Rough figures, taken from calculations and perturbed at random

approximate DFT-HSE06 gives a Ge-for-Si substitution (Ge_Si) in α-quartz silicon(IV) oxide (P3221) a (0/-) defect level above the top of the valence band of 7.19 eV.